Rough figures, taken from calculations and perturbed at random

{"compound": "3C-SiC", "space_group": "F-43m", "system": "first-neighbour pair formed by substitutional Al on the Si site and B substituting for C", "method": "approximate HSE06", "remark": "Al_Si(0) may not be converged", "reaction energy gain for Al_Si(0) + B_C(0) → Al_Si–B_C(0) [eV]": 1.29}
{"compound": "monoclinic HfO2", "space_group": "P21/c", "system": "complex of a single H interstitial and Al at a site normally held by Hf at nearest-neighbour separation", "method": "approximate HSE06", "binding energy (positive if they attract) (between neutral defects) [eV]": 5.77}
{"compound": "diamond-cubic Ge", "space_group": "Fd-3m", "system": "B_Ge-F_i pair", "method": "approximate HSE06", "energy released by the reaction B_Ge(-1) + F_i(+1) → B_Ge–F_i(0) [eV]": 0.44}
{"compound": "beta-Ga2O3", "space_group": "C2/m", "system": "Zn in place of one Ga atom next to the Ga vacancy", "method": "approximate HSE06", "remark": "Zn_Ga–v_Ga(-3) may not be converged; Zn_Ga–v_Ga can rearrange into a lower defect; the host may rearrange around v_Ga(-2); v_Ga can rearrange into a lower defect", "binding energy at E_F = mid-gap [eV]": 0}
{"compound": "monoclinic ZrO2", "system": "Ca replacing a Zr atom next to substitutional Sr on the Zr sublattice", "method": "approximate HSE06", "remark": "the host may rearrange around Ca_Zr–Sr_Zr(0); the host may rearrange around Ca_Zr(0); the host may rearrange around Sr_Zr(0)", "binding energy (positive if they attract) (Ca_Zr(0) + Sr_Zr(0) → Ca_Zr–Sr_Zr(0)) [eV]": 1.41}
{"compound": "wurtzite ZnO", "system": "Cl on O's site next to a vacancy of Zn", "method": "approximate HSE06", "binding energy in the neutral charge state [eV]": 3.29}
{"compound": "2H-MoS2", "space_group": "P63/mmc", "system": "1NN complex of the W_Mo substitutional defect with a vacancy left by a missing Mo atom", "method": "approximate HSE06", "stabilization energy of the pair in W_Mo(0) + v_Mo(-1) → W_Mo–v_Mo(-1) [eV]": 0.31}
{"compound": "InGaZnO4", "space_group": "P2/m", "system": "complex of Al in place of one Zn atom and substitutional Hf on the In sublattice, an ordered alloy", "method": "approximate HSE06", "binding energy of the pair in charge state +2 [eV]": -0.61}